According to ML-HSE, a (11-20)-oriented surface of beryllium zinc telluride (BeZnTe<sub>2</sub>) (space group P3m1, trigonal) (from the bulk band edges) has an ionization potential (IP) of 5.44 eV.
At the ML-HSE level, the (10-1) surface of Mg4TiN4 (space group P-1) (from the bulk band edges) shows an ionization potential (IP) of 4.74 eV.
At the ML-HSE level, a (010)-oriented surface of manganese cadmium oxide (MnCd<sub>3</sub>O<sub>4</sub>) (space group Cm, monoclinic) (from the bulk band edges) shows an ionization potential (IP) of 5.70 eV.
At the ML-r²SCAN+U level, a (10-11)-oriented surface of nickel chlorostannate (space group R-3, rhombohedral) (from the bulk band edges) shows an ionization potential (IP) of 8.23 eV.
According to ML-r²SCAN, a (100)-oriented surface of Ag<sub>2</sub>HfSiO<sub>5</sub> (space group P2<sub>1</sub>2<sub>1</sub>2<sub>1</sub>, orthorhombic) (from the bulk band edges) has an ionization potential (IP) of 6.08 eV.
At the ML-HSE level, a (01-12)-oriented surface of potassium bismuth scandium sulfide (K<sub>3</sub>Bi<sub>2</sub>ScS<sub>6</sub>) (space group P-3m1, trigonal) (from the bulk band edges) shows an ionization potential (IP) of 5.01 eV.
According to ML-HSE, a (1-20)-oriented surface of C<sub>32</sub>H<sub>22</sub>As<sub>2</sub>N<sub>4</sub>O<sub>2</sub> (space group P-1, triclinic) (from the bulk band edges) has an ionization potential (IP) of 6.13 eV.
At the ML-r²SCAN level, the (010) surface of Zn3Cd2Sn3O8 (space group Cmc21) (from the bulk band edges) shows an ionization potential (IP) of 5.47 eV.
At the ML-HSE level, a (001)-oriented surface of BaZnSbF<sub>7</sub> (space group P2<sub>1</sub>/c, monoclinic) (from the bulk band edges) shows an ionization potential (IP) of 7.48 eV.
According to ML-r²SCAN+rVV10, a (011)-oriented surface of Ba<sub>2</sub>InSbS<sub>5</sub> (space group Pnma, orthorhombic) (from the bulk band edges) has an ionization potential (IP) of 4.77 eV.
At the ML-r²SCAN level, the (20-1) surface of Ga4SiO8 (space group C2/m) (from the bulk band edges) shows an ionization potential (IP) of 9.19 eV.
At the ML-r²SCAN level, a (110)-oriented surface of calcium zirconium sulfide (Ca<sub>2</sub>Zr<sub>3</sub>S<sub>8</sub>) (space group C2/m, monoclinic) (from the bulk band edges) shows an ionization potential (IP) of 6.20 eV.
According to ML-r²SCAN, a (001)-oriented surface of magnesium scandium gallium oxide (MgScGaO<sub>4</sub>) (space group Cmcm, orthorhombic) (from the bulk band edges) has an ionization potential (IP) of 6.05 eV.
At the ML-HSE level, a (001)-oriented surface of silver magnesium indium telluride (AgMg<sub>2</sub>InTe<sub>4</sub>) (space group I-42m, tetragonal) (from the bulk band edges) shows an ionization potential (IP) of 6.70 eV.
According to ML-HSE, a (10-10)-oriented surface of germanium monosulfide (space group P6<sub>3</sub>mc, hexagonal) (from the bulk band edges) has an ionization potential (IP) of 4.85 eV.
According to ML-HSE, the (11-2) surface of BaV2O6 (space group C2/c) (from the bulk band edges) has an ionization potential (IP) of 8.71 eV.